ML-r2SCAN+U predicts that As6CoCr5O24 (P1) has an electron effective mass m* of 14.8 m_e.
ML-r2SCAN meta-GGA predicts that FeNbO2 (P4/mmm) has a ħω_p of 3.87 eV.